These notes report only estimates from a machine-learned model of what the named methods would give, not calculations or measurements. Some random noise has been added.

In the estimated r2SCAN+rVV10 description of Li(110) bonded to N-terminated ε-Fe2N-structured Ta2N(-12-11) with 0.17 ML of N in between (remark: this method has passed no lab check, and failed one on pairs that react), the relaxed work of separation is 2.7 J/m².
System: one O atom in an interstitial position where Ni3Ge (Cu3Au type) meets Si(100) (remark: an idealized interface); functional: estimated r²SCAN; dopant segregation energy: about -0.3 eV.
The estimated r²SCAN value of the relaxed interfacial work of separation for the Co(0001)/B-type pentoxide-structured Ta2O5(100) interface after the addition of 0.27 ML of N (remark: not checked against measurements) is 0.6 J/m².
For an overlayer of TiN(001) on Zr-terminated aluminium diboride-structured ZrB2(0001) with 11.5 atoms of F per square nanometre at the buried interface (remark: not checked against measurements), estimated r²SCAN gives the work of separation (relaxed, with the impurity staying on whichever surface gives the lower energy) as 0.18 J/m².
Estimated HSE06 predicts the E$_{bind}$ (isolated defects minus complex) for neutral pair from neutral constituents for the complex formed by Pd at an interstitial site and Pt replacing B in zinc-blende boron nitride to be about 2.6 eV.
Estimated HSE06 interstitial binding energy (relative to the existing neutral cluster and a distant neutral interstitial, positive if bound) for the defect in Ge made by adding interstitial Cu to a vacant site bordered by one S in substitutional positions: 2.8 eV.
The entry for interstitial Ni at the junction of W5Si3 (W5Si3 type) and Si(111) (remark: an idealized interface) records the estimated r²SCAN segregation energy (negative when the best interface site is more stable than a site inside the semiconductor) as about -1.7 eV.
With exchange and correlation described by estimated HSE06, the E<sub>b</sub> (> 0 is attractive) for neutral defects for a Co interstitial defect paired with Cd incorporated on the Y sublattice (Co<sub>i</sub>–Cd<sub>Y</sub>) in cubic yttrium oxide is 5.0 eV.
We consider an interface between Rh2Si and Si(111) containing an interstitial Zr atom (remark: an idealized interface), for which the estimated r²SCAN interface segregation energy (referenced to the dopant inside the semiconductor, negative if the best interface site attracts it) is -3.2 eV.
In the estimated HSE06 description of the F-Bi pair (F(S)–Bi(S)) in tungstenite (tungsten disulfide) (P63/mmc, No. 194), the Eb (positive means attraction) for neutral pair from neutral constituents is 1.37 eV.
For the binding energy (positive if they attract) (between neutral defects) for the Al-Fe pair (Al_i–Fe_i) in zincblende cadmium(II) telluride, the estimated HSE06 value is 1.99 eV.
Note that the estimated HSE06 pairing energy (neutral defects, positive means attraction) for the Liᵢ–Cd_Ge center in rutile germanium dioxide (P4₂/mnm, No. 136) is 3.6 eV.
Based on estimated HSE06, the binding energy of the added interstitial for the C4V cluster in Si after capturing interstitial Ni (remark: all defects neutral) is estimated at about 1.06 eV.
Density functional theory with estimated HSE06 puts the interstitial detachment energy (cost of moving the added interstitial far from the cluster, all species neutral) for an interstitial Sc atom added to the vacancy-centred N4V cluster in silicon-I at about 1.9 eV.
Estimated r²SCAN relaxed interfacial work of separation for Pt(111) on A-type sesquioxide-structured La2O3(0001) with an amount of O equivalent to 1/2 ML trapped beneath the film (remark: not checked against measurements): about 1.2 J/m².
This section concerns an extra Nb atom between lattice sites at the plane of contact between TiSi and SiGe(100) (remark: an idealized interface), whose segregation energy (best interface site versus semiconductor bulk, negative values favour pile-up) in estimated r²SCAN is -2.66 eV.
According to estimated r²SCAN, the interface segregation energy (referenced to the dopant inside the semiconductor, negative if the best interface site attracts it) for the Mn_i defect sitting between the CaGe film and the Ge(110) surface (remark: an idealized interface) equals -1.5 eV.
